# Neural-network predictions for materials that may not exist (not first-principles results)

With ML-r2SCAN, we obtain for a-SiO2 with a Ru3Zr metal gate (remark: a learned potential made the glass; this method failed a lab check) an effective workfunction Φ_eff of 4.07 eV.
Calculations on Pt3Re on amorphous HfSiO4 with 2 O/nm² between them with ML-r2SCAN (remark: a learned potential made the glass; this method failed a lab check) yield an effective workfunction Φ_eff of 5.51 eV.